ML-DFT-r2SCAN gives NbRhB (Pnma) an average sound speed v_avg of 4.20 km s⁻¹. ML-DFT-r2SCAN predicts that a V_Sr× center in F₆SrZn (R3̄) (Sr-rich) has an unrelaxed formation energy E_f of 14.7 eV.